Learned estimates of DFT results for known or invented materials (not simulated directly)

Q: What does ML-r²SCAN+rVV10 with HSE06 band edges give for the TiW (100) [bcc (100)]/In4Te3 (100) contact (remark: this method failed a lab check)?
A: The Schottky barrier Φn is 0.06 eV.

Task: estimate the ML-r²SCAN+rVV10 with HSE06 band edges result for the HfSi (110)/cubic CdS (110) contact (remark: this method failed a lab check).
Answer: Schottky barrier Φn 0.12 eV

Task: estimate the ML-r²SCAN+rVV10 with HSE06 band edges result for the Sm (0001)/NaAlF4 (010) contact (remark: this method failed a lab check; 4f levels left out).
Answer: Schottky barrier Φn 1.25 eV

Task: estimate the ML-r²SCAN+rVV10 with HSE06 band edges result for Fm-3m Au(111) on P42/mnm MgSb2O6(101) (remark: this method failed a lab check).
Answer: Schottky barrier Φn 0.54 eV

Task: estimate the ML-r²SCAN+rVV10 with HSE06 band edges result for Cmcm ZrSi2(010) on P-3m1 CaZn2P2(0001) (remark: this method failed a lab check).
Answer: Schottky barrier Φn 0.71 eV

Task: estimate the ML-r²SCAN+rVV10 with HSE06 band edges result for the TiAl3 (112)/Ba3In2O6 (001) contact (remark: this method failed a lab check).
Answer: Schottky barrier Φn -0.36 eV

Task: estimate the ML-r²SCAN+rVV10 with HSE06 band edges result for the ZrPtGe (001)/RbLuSe2 (11-20) contact, lattice match 2 (remark: this method failed a lab check).
Answer: Schottky barrier Φn 0.84 eV

Task: estimate the ML-r²SCAN+rVV10 with HSE06 band edges result for Pa-3 PdAs2(110) on Pm-3m BaZrO3(100), fit 2 (remark: this method failed a lab check).
Answer: Schottky barrier Φn 1.89 eV